Estimates, from a fitted model

For each compound: ML-estimated band gap [eV]; ML-estimated thermal conductivity λ [W/(cm K)]; ML-estimated θ_D [K]
C2 K6 N8 Pd3 Se2 | 2.24, 0.0211, 225
Ge1 H5 O8 Ru1 Tm1 | 2.31, 0.0183, 424
Nb3N3Cl2O10 | 3.01, 0.0218, 282
P21/c Ca2NiRuO6 | 0.38, 0.0263, 474
Tb0.2Gd1.8HgS4 | 2.14, 0.0113, 212
As3 Ni1 Si3 | 0.83, 0.054, 398
Cd0.92Be0.08Al4Sb4S | 1.46, 0.0394, 259
Sr2AgAlS4 | 2.85, 0.0096, 280
Al8 Se16 Sr2 Ti1 | 2.19, 0.0078, 232
Na2 O13 Se4 (Pc) | 4.32, 0.0247, 293
La3Ag3Sn3Sb4Se18 | 1.00, 0.00446, 198
cobalt metastannate (CoSnO3) | 2.31, 0.084, 471
RhC5O2N4H6Cl | 3.58, 0.0215, 248
Fe2 O30 Ta11 | 2.74, 0.0270, 420
As4 In2 O14 Sr1 | 3.57, 0.0363, 377
Sm15B8N25 | 2.82, 0.0351, 390
Rh0.6164V0.0536Se2 | 0.72, 0.0223, 262
Cs2LaCu3Te4 | 1.34, 0.0062, 171
Al0.42FeGa2.58 | 0.37, 0.0424, 407
Dy1 O3 Rh1 | 1.81, 0.0445, 422
Imma SiO0.09B2.91 | 2.10, 0.313, 1019
SrSe0.95S0.05 | 3.83, 0.055, 262
Ho4 S4 Se4 Ti1 | 0.42, 0.0091, 253
SnS1.2Se0.8 | 1.72, 0.0411, 205
Sr1 Te2 Zn1 | 1.71, 0.0098, 193
Cd4 Ga1 K1 P3 Sb1 | 1.02, 0.0140, 215
B5 Na1 O9 Sr1 | 4.88, 0.0243, 458
Cs2SnBr5.36Cl0.64 | 2.99, 0.00489, 116
Rb6NbTlAs4 | 1.09, 0.0062, 138
InAs0.78P0.22 | 0.57, 0.116, 251
ZnGe0.6Pt0.4N2 | 2.07, 0.126, 464
Al10 In12 O41 Sr8 | 4.10, 0.0309, 484